crystal  space group  functional  estimated E_g [eV]
Ti2PtGa  P4/mmm  ML-DFT (r2SCAN)  0.00